Estimated by a model fitted to DFT

compound; method; remark; work of separation [J/m²]
CsCl-type HoHg(100) grown on cubic MgS(100); surrogate r2SCAN+rVV10; this method failed a lab check: work of separation; 1.58
perovskite SrBiO3(010) grown on rhombohedral RbLuSe2(10-14); surrogate r2SCAN+rVV10; -; 0.95